Surrogate-model predictions

According to ML-estimated r2SCAN+rVV10, P63/mmc Cd (10-10) on a P63/mmc NiSb (10-10) substrate has an interfacial work of separation of 1.35 J/m2.
At the ML-estimated r2SCAN+rVV10 level, P63/mmc Ti3SiC2(10-12) on I-42d AgGaSe2(101) (remark: this method failed a lab check: work of separation) shows an interfacial work of separation of 1.55 J/m2.
At the ML-estimated r2SCAN+rVV10 level, Pnma SrZnO2 (001) on a Pbam Ca2SnO4 (010) substrate shows an interfacial work of separation of 2.77 J/m2.
According to ML-estimated r2SCAN+rVV10, a film of Na (110) on RhSi (001) (FeSi structure) (remark: this method has passed no lab check, and failed one on pairs that react) has an interfacial work of separation of 1.46 J/m2.
At the ML-estimated r2SCAN+rVV10 level, Fm-3m HfC (100) on an I-43d Bi4Ge3O12 (100) substrate (remark: this method failed a lab check: work of separation) shows an interfacial work of separation of 1.42 J/m2.
At the ML-estimated r2SCAN+rVV10 level, C2/m NbTe2 (20-1) on a Fd-3m LuIr2 (100) substrate shows an interfacial work of separation of 1.69 J/m2.
According to ML-estimated r2SCAN+rVV10, P63/mmc AuSn (0001) on an I41/amd YSi2 (101) substrate has an interfacial work of separation of 2.26 J/m2.
According to ML-estimated r2SCAN+rVV10, Cmcm YSi (001) on an I41/amd TiO2 (101) substrate (remark: this method failed a lab check: work of separation) has an interfacial work of separation of 1.28 J/m2.
According to ML-estimated r2SCAN+rVV10, Fd-3m La2Zr2O7(110) on Ama2 Sr2SnS4(100) has an interfacial work of separation of 0.83 J/m2.
At the ML-estimated r2SCAN+rVV10 level, Pnnm FeP2 (010) on a Pnma SrCaSn (001) substrate shows an interfacial work of separation of 1.49 J/m2.
According to ML-estimated r2SCAN+rVV10, I4/mmm TiGa3 (001) on a Pmmn Cu3Sn (001) substrate has an interfacial work of separation of 2.34 J/m2.
At the ML-estimated r2SCAN+rVV10 level, P63/mmc Ti2AlC (0001) on an I4/mmm Rb2CaH4 (001) substrate (remark: this method failed a lab check: work of separation) shows an interfacial work of separation of 0.97 J/m2.
According to ML-estimated r2SCAN+rVV10, R-3m Ca2PI (0001) on a F-43m InP (111)A substrate has an interfacial work of separation of 0.53 J/m2.
At the ML-estimated r2SCAN+rVV10 level, P63/mmc Er (10-10) on a P63/mmc Tb (10-11) substrate shows an interfacial work of separation of 2 J/m2.
According to ML-estimated r2SCAN+rVV10, Fm-3m Rh (111) on a Pm-3m Ca3BiN (110) substrate (remark: this method failed a lab check: work of separation) has an interfacial work of separation of 1.54 J/m2.
At the ML-estimated r2SCAN+rVV10 level, Pm-3m ScRh3(110) on P4/nmm Bi2OS2(001) (remark: this method failed a lab check: work of separation) shows an interfacial work of separation of 1.99 J/m2.